Approximate values from a learned model for real and hypothetical materials (not calculations)

ML-r²SCAN predicts that amorphous titanium-cobalt-tantalum (51 at.% Ti, 28 at.% Co and 21 at.% Ta) (remark: a learned potential made the glass) has an energy of formation from the elements of -0.04 eV atom⁻¹.

ML-r2SCAN+rVV10 gives amorphous titanium-germanium-silicon (71 at.% Ti, 7 at.% Ge and 22 at.% Si) (remark: a learned potential made the glass) an energy of formation from the elements of -0.43 eV atom⁻¹.

ML-r²SCAN predicts that amorphous Zr49Ni32Cu14Si5 (remark: a learned potential made the glass) has an energy of formation from the elements of -0.28 eV atom⁻¹.

ML-r2SCAN+rVV10 gives amorphous bismuth-germanium-antimony-sulfur (42 at.% Bi, 13 at.% Ge, 25 at.% Sb and 20 at.% S) (remark: a learned potential made the glass) an energy of formation from the elements of -0.05 eV atom⁻¹.

ML-r2SCAN+rVV10 predicts that amorphous Ta26.3Hf1.4Ti1.2O71.1 (remark: a learned potential made the glass) has an energy of formation from the elements of -3.07 eV atom⁻¹.

ML-r2SCAN+rVV10 gives amorphous Ta65Se35 oxide (remark: a learned potential made the glass) an energy of formation from the elements of -2.42 eV atom⁻¹.

ML-r2SCAN+rVV10 gives amorphous Hf26.7Si4.1Al3O66.2 (remark: a learned potential made the glass) an energy of formation from the elements of -3.59 eV atom⁻¹.

ML-r2SCAN+rVV10 gives amorphous Na40S34B26 oxynitride with 11% N (remark: a learned potential made the glass) an energy of formation from the elements of -2.05 eV atom⁻¹.

ML-r2SCAN+rVV10 predicts that amorphous zirconium-hydrogen (83 at.% Zr and 17 at.% H, density 2.302 g/cm³) (remark: a learned potential made the glass) has an energy of formation from the elements of -0.03 eV atom⁻¹.

ML-r2SCAN+rVV10 gives amorphous Co49Mg27Nb24 oxide (remark: a learned potential made the glass) an energy of formation from the elements of -2.44 eV atom⁻¹.

ML-r2SCAN+rVV10 predicts that amorphous Zr19.2Bi17O63.8 (remark: a learned potential made the glass) has an energy of formation from the elements of -2.64 eV atom⁻¹.

ML-r2SCAN+rVV10 gives amorphous Al19.5Y9.9Ti8.8O61.8 (remark: a learned potential made the glass) an energy of formation from the elements of -3.44 eV atom⁻¹.

ML-r2SCAN+rVV10 predicts that amorphous silver-silicon-sulfur (13 at.% Ag, 26 at.% Si and 61 at.% S) (remark: a learned potential made the glass) has an energy of formation from the elements of -0.50 eV atom⁻¹.

ML-r2SCAN+rVV10 gives amorphous Si19.8Al14.4B1.8O64 (remark: a learned potential made the glass) an energy of formation from the elements of -3.00 eV atom⁻¹.

ML-r2SCAN+rVV10 gives amorphous Ta56Nb28La16 oxide (remark: a learned potential made the glass) an energy of formation from the elements of -3.11 eV atom⁻¹.

ML-r2SCAN+rVV10 gives amorphous B:H (37 at.% B and 63 at.% H, density 1.536 g/cm³) (remark: a learned potential made the glass) an energy of formation from the elements of -0.30 eV atom⁻¹.

ML-r2SCAN+rVV10 gives amorphous Hf65Mg18Ti17 oxide (remark: a learned potential made the glass) an energy of formation from the elements of -3.56 eV atom⁻¹.

ML-r2SCAN+rVV10 gives amorphous Si36.6Sn2.8O24.2N36.4 (remark: a learned potential made the glass) an energy of formation from the elements of -1.66 eV atom⁻¹.

ML-r2SCAN+rVV10 predicts that amorphous germanium-tellurium-selenium (8 at.% Ge, 65 at.% Te and 27 at.% Se) (remark: a learned potential made the glass) has an energy of formation from the elements of 0.06 eV atom⁻¹.

ML-r2SCAN+rVV10 predicts that amorphous Hf26.6Ti3.3Ta3O67.2 (remark: a learned potential made the glass) has an energy of formation from the elements of -3.63 eV atom⁻¹.

ML-r2SCAN+rVV10 predicts that amorphous Ta32Si28Au21Hf19 oxide (remark: a learned potential made the glass) has an energy of formation from the elements of -2.84 eV atom⁻¹.

ML-r2SCAN+rVV10 gives amorphous Hf30Si5.7O50.2N14.1 (remark: a learned potential made the glass) an energy of formation from the elements of -3.13 eV atom⁻¹.

ML-r2SCAN+rVV10 gives amorphous germanium-antimony-selenium (19 at.% Ge, 31 at.% Sb and 50 at.% Se) (remark: a learned potential made the glass) an energy of formation from the elements of -0.12 eV atom⁻¹.

ML-r2SCAN+rVV10 gives amorphous germanium-silicon-tellurium (12 at.% Ge, 57 at.% Si and 31 at.% Te) (remark: a learned potential made the glass) an energy of formation from the elements of 0.13 eV atom⁻¹.

ML-r2SCAN+rVV10 predicts that amorphous Ga3Ge3Se4 (remark: a learned potential made the glass) has an energy of formation from the elements of -0.29 eV atom⁻¹.

ML-r2SCAN+rVV10 predicts that amorphous Si70Ge18N12 oxide (remark: a learned potential made the glass) has an energy of formation from the elements of -2.60 eV atom⁻¹.

ML-r2SCAN+rVV10 gives a-Hf0.43Sn0.43Sc0.14O1.93 (remark: a learned potential made the glass) an energy of formation from the elements of -2.86 eV atom⁻¹.

ML-r2SCAN+rVV10 predicts that amorphous indium-antimony-selenium (45 at.% In, 9 at.% Sb and 46 at.% Se) (remark: a learned potential made the glass) has an energy of formation from the elements of -0.44 eV atom⁻¹.

ML-r2SCAN+rVV10 predicts that amorphous Hf34.6B4.3O32.4N28.7 (remark: a learned potential made the glass) has an energy of formation from the elements of -2.65 eV atom⁻¹.

ML-r2SCAN+rVV10 gives amorphous In44Sn30Zn21Ge5 oxide (remark: a learned potential made the glass) an energy of formation from the elements of -1.74 eV atom⁻¹.

ML-r2SCAN+rVV10 predicts that amorphous Ge54W30Ti10Bi6 oxide (remark: a learned potential made the glass) has an energy of formation from the elements of -2.00 eV atom⁻¹.

ML-r2SCAN+rVV10 gives amorphous Si16.6B14.5K9.3O59.6 (remark: a learned potential made the glass) an energy of formation from the elements of -2.72 eV atom⁻¹.